Properties predicted by machine learning for materials that may not exist:

At the ML-r2SCAN+rVV10 shifted to the HSE06 gap level, Y2SbO5 (R3c) shows an optical absorption edge at 10 μm⁻¹ (direct transitions only) of 3.9 eV. At the ML-r2SCAN+rVV10 shifted to the HSE06 gap level, Mn₂SnI₆ (manganese tin iodide) (P-31m, trigonal) shows an optical absorption edge at 10 μm⁻¹ (direct transitions only) of 3.5 eV. At the ML-r2SCAN+U+rVV10 shifted to the HSE06 gap level, K₂BVCl₆ (P-1, triclinic) shows an optical absorption edge at 10 μm⁻¹ (direct transitions only) of 3.5 eV. At the ML-r2SCAN+rVV10 shifted to the HSE06 gap level, C₁₁H₉Cl₃N₂O₃ (P-1, triclinic) shows an optical absorption edge at 10 μm⁻¹ (direct transitions only) of 4.1 eV. According to ML-r2SCAN shifted to the HSE06 gap, MgVSiO₄ (Imma, orthorhombic) has an optical absorption edge at 10 μm⁻¹ (direct transitions only) of 4.8 eV. According to ML-r2SCAN shifted to the HSE06 gap, AsSbO₄ (Cmc2₁, orthorhombic) has an optical absorption edge at 10 μm⁻¹ (direct transitions only) of 5.0 eV. According to ML-r2SCAN shifted to the HSE06 gap + spin-orbit coupling, ErInF₆ (erbium indium fluoride) (Fm-3m, cubic) has an optical absorption edge at 10 μm⁻¹ (direct transitions only) of 8.6 eV. At the ML-r2SCAN shifted to the HSE06 gap + spin-orbit coupling level, K₃Y₂InO₆ (potassium yttrium indium oxide) (C2/m, monoclinic) shows an optical absorption edge at 10 μm⁻¹ (direct transitions only) of 5.3 eV. According to ML-r2SCAN+U shifted to the HSE06 gap, CsKCdF4 (Fmm2) has an optical absorption edge at 10 μm⁻¹ (direct transitions only) of 7.5 eV. At the ML-r2SCAN shifted to the HSE06 gap level, Al₂Se₂S (Cc, monoclinic) shows an optical absorption edge at 10 μm⁻¹ (direct transitions only) of 4.5 eV. At the ML-r2SCAN+rVV10 shifted to the HSE06 gap level, Pt₁₄H₁₂Ca₃N₂O₁₂ (P-1, triclinic) shows an optical absorption edge at 10 μm⁻¹ (direct transitions only) of 2.3 eV. According to ML-r2SCAN shifted to the HSE06 gap, W₂Si₃As₃S₄ (P312, trigonal) has an optical absorption edge at 10 μm⁻¹ (direct transitions only) of 2.7 eV. At the ML-r2SCAN+rVV10 shifted to the HSE06 gap level, CsNaPb2Cl6 (R3) shows an optical absorption edge at 10 μm⁻¹ (direct transitions only) of 4.4 eV. At the ML-r2SCAN shifted to the HSE06 gap level, Na5Ho4Ge4O16F (I-4) shows an optical absorption edge at 10 μm⁻¹ (direct transitions only) of 6.7 eV. At the ML-r2SCAN+rVV10 shifted to the HSE06 gap level, LiYMgTe₃ (lithium yttrium magnesium telluride) (P6₃22, hexagonal) shows an optical absorption edge at 10 μm⁻¹ (direct transitions only) of 2.8 eV. At the ML-r2SCAN+rVV10 shifted to the HSE06 gap level, ZnIn₂P₄ (zinc indium phosphide) (I-42d, tetragonal) shows an optical absorption edge at 10 μm⁻¹ (direct transitions only) of 2.4 eV.